Task: estimate the ML-r²SCAN with HSE06 band edges result for Ni_Al in MnInAlS4 (manganese indium aluminum sulfide) (Imma, orthorhombic) (remark: further charges may be stable).
Answer: transition level above valence band (+1/0) 0.4 eV

Q: What does ML-r²SCAN with HSE06 band edges give for C_P in Ag2P3 (silver phosphide) (C2/m, monoclinic) (remark: further charges may be stable)?
A: The transition level above valence band (+1/0) is 0.1 eV.

Q: What does ML-r²SCAN with HSE06 band edges give for Dy_Sr in SrSi7P10 (P1, triclinic) (remark: further charges may be stable; 4f levels left out)?
A: The transition level above valence band (+1/0) is 1.3 eV.

Q: What does ML-DD-RSH-CAM give for V_Cu in CuBO2 (I-4m2, tetragonal) (remark: further charges may be stable)?
A: The transition level above valence band (+1/0) is 0.4 eV.

Task: estimate the ML-DD-RSH-CAM result for V_S in La3BeAlS7 (lanthanum beryllium aluminum sulfide) (P63, hexagonal) (remark: further charges may be stable).
Answer: transition level above valence band (+1/0) 3.1 eV

Task: estimate the ML-HSE06 hybrid DFT result for Se_Bi in YBiO4 (yttrium bismuth oxide) (P2/c, monoclinic) (remark: further charges may be stable).
Answer: transition level above valence band (+1/0) 2.1 eV

Task: estimate the ML-HSE06 hybrid DFT result for Si_Ga in YGaO3 (yttrium gallium oxide) (Pnma, orthorhombic) (remark: further charges may be stable).
Answer: transition level above valence band (+1/0) 5.9 eV

Task: estimate the ML-r²SCAN with HSE06 band edges result for Al_Y in YF3 (yttrium fluoride) (Pnma, orthorhombic) (remark: further charges may be stable).
Answer: transition level above valence band (+1/0) 2.3 eV

Q: What does ML-HSE06 hybrid DFT give for Ni_Sb in RbLi6SbO6 (R-3m, rhombohedral) (remark: further charges may be stable)?
A: The transition level above valence band (+1/0) is 0.5 eV.

Q: What does ML-r²SCAN+rVV10 with HSE06 band edges give for Hf_Bi in BiScS3 (bismuth scandium sulfide) (P21/m, monoclinic) (remark: further charges may be stable)?
A: The transition level above valence band (+1/0) is 1.8 eV.

Task: estimate the ML-HSE06 hybrid DFT result for V_O in Ba2HfOS3 (Pnma, orthorhombic) (remark: further charges may be stable).
Answer: transition level above valence band (+1/0) 2.4 eV

Q: What does ML-DD-RSH-CAM give for vanadium at the beryllium position in HgBeSe2 (mercury beryllium selenide) (I-42d, tetragonal) (remark: further charges may be stable)?
A: The transition level above valence band (+1/0) is 1.5 eV.

Q: What does ML-r²SCAN with HSE06 band edges give for F_Se in PtSnSe (platinum tin selenide) (Pca21, orthorhombic) (remark: further charges may be stable)?
A: The transition level above valence band (+1/0) is 0.6 eV.

Q: What does ML-r²SCAN with HSE06 band edges give for Hf_Lu in Lu5GaS9 (lutetium gallium sulfide) (P-1, triclinic) (remark: further charges may be stable)?
A: The transition level above valence band (+1/0) is 2.5 eV.

Q: What does ML-DD-RSH-CAM give for Cr_Mg in MgZnO2 (magnesium zinc oxide) (Pmc21, orthorhombic) (remark: further charges may be stable)?
A: The transition level above valence band (+1/0) is 4.6 eV.

Q: What does ML-DD-RSH-CAM give for In_Cd in LaCd2Cu5Sn2Te4S6 (C2, monoclinic) (remark: further charges may be stable)?
A: The transition level above valence band (+1/0) is 1.2 eV.

Q: What does ML-DD-RSH-CAM give for N on Ge's site in SrAg2GeSe2S2 (C2) (remark: further charges may be stable)?
A: The transition level above valence band (+1/0) is 0.3 eV.

Task: estimate the ML-HSE06 hybrid DFT result for As_Ge in InGeSiAs (Pmn21, orthorhombic) (remark: further charges may be stable).
Answer: transition level above valence band (+1/0) 0.9 eV

Task: estimate the ML-r²SCAN with HSE06 band edges result for Se_i in SrBeSe2 (strontium beryllium selenide) (Pna21, orthorhombic) (remark: further charges may be stable).
Answer: transition level above valence band (+1/0) 0.5 eV

Q: What does ML-DD-RSH-CAM give for Nd on Cu's site in Cu2HgSiTe3Se (Cm) (remark: further charges may be stable; 4f levels left out)?
A: The transition level above valence band (+1/0) is 0.8 eV.

Task: estimate the ML-r²SCAN with HSE06 band edges result for Y_Sr in SrNiF6 (strontium nickel fluoride) (R-3m, rhombohedral) (remark: further charges may be stable).
Answer: transition level above valence band (+1/0) 2.2 eV

Q: What does ML-r²SCAN with HSE06 band edges give for Li_i in In2Ge2O7 (Fd-3m, cubic) (remark: further charges may be stable)?
A: The transition level above valence band (+1/0) is 3.1 eV.

Task: estimate the ML-r²SCAN+rVV10 with HSE06 band edges result for V_H in C16H18S2 (P-1, triclinic) (remark: further charges may be stable).
Answer: transition level above valence band (+1/0) 0.5 eV

Q: What does ML-r²SCAN with HSE06 band edges give for Ba on Te's site in BaTe3 (P-421m) (remark: further charges may be stable)?
A: The transition level above valence band (+1/0) is 0.6 eV.

Task: estimate the ML-HSE06 hybrid DFT result for Tb_Mg in Mg3BeO4 (magnesium beryllium oxide) (Cm, monoclinic) (remark: further charges may be stable; 4f levels left out).
Answer: transition level above valence band (+1/0) 5.3 eV

Task: estimate the ML-r²SCAN+rVV10 with HSE06 band edges result for Ga_i in CaGa2Se4 (calcium gallium selenide) (R-3m, rhombohedral) (remark: further charges may be stable).
Answer: transition level above valence band (+1/0) 1.2 eV

Q: What does ML-HSE06 hybrid DFT give for O on P's site in Cd2Ge2AsP3 (C2) (remark: further charges may be stable)?
A: The transition level above valence band (+1/0) is 0.7 eV.

Q: What does ML-r²SCAN with HSE06 band edges give for V_O in Sc2Nb2SO7 (Pca21, orthorhombic) (remark: further charges may be stable)?
A: The transition level above valence band (+1/0) is 2.5 eV.

Task: estimate the ML-HSE06 hybrid DFT result for Sr on K's site in K2Te (Fm-3m) (remark: further charges may be stable).
Answer: transition level above valence band (+1/0) 2.9 eV

Q: What does ML-HSE06 hybrid DFT give for Cl_O in Hf3ZrO8 (hafnium zirconium oxide) (P-1, triclinic) (remark: further charges may be stable)?
A: The transition level above valence band (+1/0) is 4.8 eV.

Task: estimate the ML-HSE06 hybrid DFT result for Tb_Hg in HgZnSeS (R3m, rhombohedral) (remark: further charges may be stable; 4f levels left out).
Answer: transition level above valence band (+1/0) 1.0 eV

Task: estimate the ML-r²SCAN with HSE06 band edges result for N_O in Sn4IrS2Cl4O8F3 (C2/c, monoclinic) (remark: further charges may be stable).
Answer: transition level above valence band (+1/0) 0.3 eV